Predictions of a model fitted to DFT for materials that may not exist

| compound | space group | theory | calculated density [g/cm^3] |
|---|---|---|---|
| Al3NiP2IO14 | P-1, No. 2 | ML-DFT (r2SCAN) | 3.9 |
| hafnium titanium oxide HfTi2O5 | C2/c, No. 15 | ML-r2SCAN+U | 6.4 |